gold, dilute Ru dopant / ML-r²SCAN / dissolution energy from the elemental solute 1.41 eV
hafnium (P6₃/mmc), dilute Mn dopant / ML-r²SCAN / dissolution energy from the elemental solute 0.42 eV
bismuth (R3̄m), dilute S dopant / ML-r2SCAN+rVV10 / dissolution energy from the elemental solute 0.30 eV